Estimates, from a fitted model

Br₃Ca₄IP₂Pb; ML-estimated bandgap; 1.91 eV
Cu₂GeNiTe₄; ML-estimated bandgap; 0.69 eV